| crystal | symmetry | system | method | remark | result |
|---|---|---|---|---|---|
| Mg2Co3Ga | #166 | - | ML-r²SCAN | - | bulk modulus 114 GPa |
| Be6Zn3Cd2Sn4N5 | #81 | - | ML-r²SCAN | - | plasma frequency 4.24 eV |
| Nb3Ir on ZnO(000-1) | - | - | ML-r2SCAN with HSE06 band edges | this method failed a lab check | electron barrier 0.21 eV |
| SrAu4Al | Cmmm | - | ML-r²SCAN | - | bulk modulus 97 GPa |
| bilayer GaLu2Te4 | - | - | ML-r2SCAN+rVV10 | this method failed a lab check | work of separation 0.282 J/m² |
| film of HfxZr1−xO2 (x = 0.7) on 4H-SiC | - | - | ML-r2SCAN with hybrid band edges | a learned potential made the glass; this method failed a lab check | electron barrier 0.70 eV |
| CdNb2O6 | C2/m | Cd vacancy, in the growth that favours it most | ML-r2SCAN with HSE06 band edges | further charges may be stable | formation energy with Fermi level in mid gap 1.79 eV |
| non-crystalline (SiO2)0.684(Sc2O3)0.257(Ta2O5)0.059 | - | - | an ML model of a learned potential | - | density 3.30 g/cm³ |
| MgLu4O7 | #15 | temperature: 300 K | ML-r²SCAN | - | isotopically pure lattice thermal conductivity 3.6 W/(m K) |
| Nb (110) grown on BaAl2O4 (0001) | - | - | ML-r2SCAN+rVV10 | this method failed a lab check | work of separation 1.90 J/m² |
| NbSn2/Cd2SeTe (001) Schottky junction | - | - | ML-r²SCAN | - | interface energy 0.69 J/m² |
| Co(0001) on ScB2(10−11) (aluminium diboride structure) | - | - | ML-r2SCAN+rVV10 | this method failed a lab check | work of separation 3.67 J/m² |
| RbAgZrF6 | #1 | - | ML-r²SCAN | - | electron effective mass 0.73 m_e |
| Nb (110) bonded to Zr-terminated SrZrO3 (010) | - | - | ML-r2SCAN+rVV10 | this method failed a lab check | work of separation 1.81 J/m² |
| Rb4KPu3O12 | #229 | Pu_i diffusion, ion charge: 2, path: the easiest | ML-HSE06 on a learned potential's paths | - | migration barrier 1.65 eV |
| PrLuSe3 | #63 | - | ML-r2SCAN+rVV10 | - | electron effective mass 0.47 m_e |
| Sc3In/CdZnTe2 (001) Schottky junction | - | - | ML-r2SCAN with HSE06 band edges | this method failed a lab check | electron barrier 0.39 eV |
| HfB2 (10-11) grown on HfGe2 (021) | - | - | ML-r2SCAN+rVV10 | this method failed a lab check | work of separation 2.51 J/m² |
| MgS1−xSex (x = 0.4375)–InxGa1−xAs (x = 0.5625) heterointerface on a (001) GaP0.9375Sb0.0625 substrate | - | - | ML-HSE06 with spin–orbit coupling | this method failed a lab check | hole barrier from the first layer into the second -2.21 eV |
| non-crystalline P2O5–Nb2O5 (81 mol% P2O5, 19 mol% Nb2O5) | - | - | ML-r2SCAN+rVV10 | a learned potential made the glass | density 3.02 g/cm³ |
| MgMnS2 | #115 | antisite S on the Mn sublattice (SMn) | ML-r2SCAN with HSE06 band edges | further charges may be stable | transition level above valence band (+1/0) 0.91 eV |
| Ge2ON2 (010) grown on Si2N2O (110) | - | - | ML-r2SCAN+rVV10 | this method failed a lab check | work of separation 3.35 J/m² |
| LaB6 (111) grown on ZrGeTe4 (010) | - | - | ML-r2SCAN+rVV10 | this method failed a lab check | work of separation 0.41 J/m² |
| Rb2ZnSe2 | Pbam | - | ML-HSE06 | - | electronic permittivity 3.83 |